Estimates, from a fitted model

ML-estimated high-frequency relative permittivity
MgPb₃Sb₂O₉ 5.1
Mg₄Ca₂₁Sb₁₈ 9.4
Al₁.₈₁Sn₀.₁₉S₃ 5.6
Fe₁.₀₂Te₀.₇₃Se₀.₂₇ 12.2
ErH₃ (erbium(III) hydride) 6.9
Sn₂Cd₄CaSb₆ 19.0